Machine-learning estimates, not calculations

| Formula | Theory | Remark | Work of separation [J/m²] |
|---|---|---|---|
| MoN (10-10) deposited on BaWO4 (001) | estimated r2SCAN+rVV10 | this method failed a lab check: work of separation | 1.36 |
| Al (001)/Si-terminated X1 oxyorthosilicate-type La2SiO5 (010) stack | estimated r2SCAN+rVV10 | this method failed a lab check: a work of adhesion's change between two substrates | 0.95 |
| Hf2Ge (101) deposited on TiAlN2 (001) [rock salt (100)] | estimated r2SCAN+rVV10 | - | 2 |
| LaMg3 (100) deposited on ZrSi (111) | estimated r2SCAN+rVV10 | - | 1.89 |
| Pd4Se (001) deposited on CoGe (110) | estimated r2SCAN+rVV10 | - | 3.54 |
| Cs2O (0001) deposited on CaZn2P2 (0001) | estimated r2SCAN+rVV10 | - | 0.34 |
| GdTaO4 (001) deposited on La2Sn2O7 (100) | estimated r2SCAN+rVV10 | - | 1.53 |
| Zr (10-10) deposited on Be (0001) | estimated r2SCAN+rVV10 | - | 3.52 |
| Ag (111)/rock salt-type VC (110) stack | estimated r2SCAN+rVV10 | this method has passed no lab check, and failed one on pairs that react | 2.49 |
| Zr5Al3C (10-10) deposited on MoSe2 (0001) | estimated r2SCAN+rVV10 | this method failed a lab check: work of separation | 0.92 |
| P63/mmc Sm(0001) on Cmcm HfGe2(010) | estimated r2SCAN+rVV10 | - | 2.83 |
| Ti2C (100) deposited on AlB2 (10-11) | estimated r2SCAN+rVV10 | - | 3.13 |
| TaN (10-10) (P-62m) deposited on Pd4S (100) | estimated r2SCAN+rVV10 | - | 4.21 |
| LaMg3 (100) deposited on Tc (10-10) | estimated r2SCAN+rVV10 | - | 2.85 |
| Al (001)/TiAl-terminated antiperovskite-type Ti3AlC (111) stack | estimated r2SCAN+rVV10 | this method has passed no lab check, and failed one on pairs that react | 3.27 |
| Ag (110) deposited on AgCl (100) | estimated r2SCAN+rVV10 | this method failed a lab check: work of separation | 1.15 |